Estimates for ideal, clean interfaces

{"compound": "P63/mmc Nb2AlC(0001) on Fd-3m LaRu2(111)", "method": "surrogate r2SCAN+rVV10", "interfacial work of separation [J m⁻²]": 3.17}
{"compound": "film of orthorhombic Nb2B3 (010) on cubic RbAu (110)", "method": "surrogate r2SCAN+rVV10", "remark": "this method failed a lab check: work of separation", "interfacial work of separation [J m⁻²]": 1.45}
{"compound": "film of cubic CuAu3 (100) on orthorhombic Cu2MgSiSe4 (010)", "method": "surrogate r2SCAN+rVV10", "remark": "this method failed a lab check: work of separation", "interfacial work of separation [J m⁻²]": 1.14}
{"compound": "film of tetragonal NbGa3 (101) on orthorhombic Zn2PN3 (100)", "method": "surrogate r2SCAN+rVV10", "remark": "this method failed a lab check: work of separation", "interfacial work of separation [J m⁻²]": 1.42}
{"compound": "film of hexagonal Nb2GaC (10-10) on orthorhombic PtGe (101)", "method": "surrogate r2SCAN+rVV10", "interfacial work of separation [J m⁻²]": 2.17}
{"compound": "film of trigonal Pr2O2Se (01-11) on trigonal SrZn2P2 (10-11)", "method": "surrogate r2SCAN+rVV10", "interfacial work of separation [J m⁻²]": 1.09}
{"compound": "film of cubic V (111) on cubic YbHg (110)", "method": "surrogate r2SCAN+rVV10", "interfacial work of separation [J m⁻²]": 2.65}
{"compound": "film of monoclinic Nb2Se (100) on cubic ScAl3 (110)", "method": "surrogate r2SCAN+rVV10", "interfacial work of separation [J m⁻²]": 1.79}